Learned estimates of DFT results for materials that may not exist.

formula & space group & case & method & remark & result \\
\hline
CsNaCrO$_4$ & Ibam & - & ML-r2SCAN & - & electron effective mass m* 7.4 m_e \\
Ti$_3$Mn$_3$AsP$_2$ & P3 & - & ML-r2SCAN & - & formation energy from the elements -0.91 eV/atom \\
BeSi$_2$HgO$_6$ & P$\bar{1}$ & O diffusion via vacancies, ion charge: -2, path: the easiest & ML-r²SCAN+rVV10 on a learned potential's paths & - & activation barrier for hopping 1.00 eV \\
HgGaO2 & P-1 & (101) surface & an ML model of the study of adsorption in HSE06+D4 (starting from r²SCAN's structures) & - & H* adsorption energy ΔE$_{ads}$ (hybrid DFT, HSE06+D4) -0.45 eV \\
YB$_{12}$ on top of CdZnTe$_2$(001) & - & - & ML-r2SCAN & - & energy per unit interface area 1.59 J/m^2 \\
Cd2GeAs4 & Pnma & - & ML-r2SCAN & - & optical permittivity ε$_{opt}$ 14.0 \\
K$_2$Cr$_4$O$_{13}$ & P2$_1$/c & - & ML-r2SCAN & - & G 8.4 GPa \\
Mg(NH$_2$)F & I2$_1$2$_1$2$_1$ & - & ML-r²SCAN+rVV10 & - & B$_0$ 41.1 GPa \\
UCl3·6H2O(10-1) surface & #13 & - & ML-r2SCAN & - & surface energy γ 0.19 J/m^2 \\
film of ZrSe$_2$(0001) (P$\bar{3}$m1) on Mg$_3$Nb$_6$O$_{11}$(11$\bar{2}$0) (P$\bar{3}$m1) & - & - & ML-r²SCAN+rVV10 with HSE06 band edges & - & valence band offset ΔE$_v$ (positive if lower in Mg$_3$Nb$_6$O$_{11}$) -0.21 eV \\
Cd$_4$HgS$_5$ & R3m & - & ML-HSE06 with spin-orbit coupling where it matters, averaged at 300 K, over all directions & - & HSE06 mean hole effective mass m$_h$* 0.96 m_e \\
Ca$_3$CrO$_2$ & Pmmn & V$_{O}^{×}$ defect, O-rich & ML-r2SCAN & - & formation energy 6.48 eV \\
HfAl$_2$Ge & I4/mmm & (100) face & ML-PBEsol & - & surface energy γ 1.31 J/m^2 \\
Y$_9$TlGe$_2$C$_2$N$_2$ & Cm & - & ML-HSE06 & - & predicted bandgap energy 0.00 eV \\
Sr$_8$CoNi$_7$Ge$_{24}$ & I$\bar{4}$2d & - & ML-PBEsol & - & predicted bandgap energy 0.00 eV \\
AlAs/Hg$_x$Cd$_{1-x}$S (x = 0.3125) (substrate: GaAs(001)) & - & - & ML-HSE06 with spin–orbit coupling & this method failed a lab check & valence band offset ΔE$_v$ (positive if lower in Hg$_{0.3125}$Cd$_{0.6875}$S) 0.60 eV \\
Cd$_2$Se & P31m & Cd–Se exchange defect, charge: 0 & ML-r²SCAN+rVV10 & - & energy cost of swapping two nearby atoms 2.08 eV \\
CoNiGa$_3$ & P2/m & - & ML-r2SCAN & - & predicted bandgap energy 0.00 eV \\
Cs4BeBiP & R3 & temperature: 300 & ML-r²SCAN+rVV10 & - & isotropic average of the lattice thermal conductivity tensor at 300 K without isotopic disorder (phonon Boltzmann equation, r2SCAN meta-GGA) 0.39 W m-1 K-1 \\
Ga5Cu2IrS10 & P1 & Ir on Cu's site & ML-HSE06 & further charges may be stable & trap level E$_t$ − E$_v$ (0/−1) 1.62 eV \\
Mo & Im-3m & dilute Al solute & ML-r2SCAN & - & solution energy E$_{sol}$ (elemental solute reference) -0.65 eV \\
NaF(001) covered by Al$_3$Sc(111) & - & - & ML-r²SCAN+rVV10 & this method failed a lab check & W$_{sep}$ 0.38 J/m^2 \\
NaLi$_3$Mn$_3$FeAs$_4$ & P4/nmm & - & ML-PBEsol & - & B$_0$ 55 GPa \\
a-Al–Ti–Zr–O (17.8 at.% Al, 12.7 at.% Ti, 5.8 at.% Zr and 63.7 at.% O) & - & - & ML-r²SCAN with HSE06's shift & a learned potential made the glass; this method failed a lab check & predicted Tauc band gap 4.31 eV \\
amorphous SiO$_2$–HfO$_2$ dielectric stack incorporating a layer of Nb–Na–O with cation fractions of 75% Nb and 25% Na & - & - & ML-r2SCAN & a learned potential made the glass; this method failed a lab check; the HfO2 is largely crystalline & Vth change -0.650 V \\
CaLa5S8 & I-4 & (112) surface & ML-r²SCAN+rVV10 & - & surface energy γ 0.85 J/m^2 \\
NiHf$_3$Zn$_6$ & P2$_1$/m & - & ML-r2SCAN & - & plasma frequency 2.64 eV \\
promethium gold telluride (Pm5AuTe4) & I4/m, no. 87 & (310) face & ML-r2SCAN & - & work function φ 3.13 eV \\
LiV$_5$P$_2$O$_{16}$ & I$\bar{4}$2d & - & ML-r²SCAN+U & - & G 50 GPa \\
K$_x$Na$_{1-x}$NbO$_3$ (x = 0.5)/Ba$_x$Pb$_{1-x}$TiO$_3$ (x = 0.5) (substrate: SrSnO$_3$(001)) & - & - & an ML model of a dielectric-dependent hybrid with spin–orbit coupling & this method failed a lab check & conduction band offset ΔE$_c$ (positive if lower in K$_{0.5}$Na$_{0.5}$NbO$_3$) 0.28 eV \\
MnIn$_2$F$_6$ & Imma & temperature: 300 & ML-r2SCAN & - & isotropic average of the lattice thermal conductivity tensor at 300 K without isotopic disorder (phonon Boltzmann equation, r2SCAN meta-GGA) 1.27 W m-1 K-1 \\
a-Si–Zr–Sc–O (20.5 at.% Si, 8.2 at.% Zr, 5.5 at.% Sc and 65.8 at.% O) & - & - & ML-r²SCAN+rVV10 & a learned potential made the glass & E$_{form}$ -3.22 eV/atom \\